Estimates from a network trained on simulations for possibly hypothetical materials (not calculations).

[ML-HSE06 on a learned potential's paths] Sr2ZnO3 (space group No. 15), O diffusion via vacancies, ion charge: -2, path: the easiest: activation barrier for hopping = 0.58 eV
[ML-r2SCAN meta-GGA] AlGaSb2 (110) covered by Nb3Ga2: specific interface energy γ_i = 1.13 J/m^2
[ML-r2SCAN+rVV10] Cs2AgTaTe2Se2 (space group No. 43): ΔH_f = -0.94 eV atom⁻¹
[ML-r2SCAN+rVV10] Y5AgTe4 (space group No. 87), neutral vacant Ag site, Ag-rich: formation energy E_f = 1.17 eV
[ML-r2SCAN+rVV10] SrYAsS (space group R3m) (remark: without LO-TO splitting): maximum zone-center phonon frequency (no LO-TO splitting) = 242 cm⁻¹
[ML-r2SCAN with HSE06 band edges] zinc diarsenide (ZnAs2) (space group No. 96), Se dopant on an As site, in the growth that favours it most (remark: further charges may be stable): defect formation energy at mid-gap = 1.32 eV
[ML-r2SCAN+U and HSE06] SrHf2(P2O7)2 (space group No. 2): static dielectric constant ε_0 = 9.9
[ML-r2SCAN meta-GGA] La2InNi (space group I4/mmm): ΔH_f = -0.37 eV atom⁻¹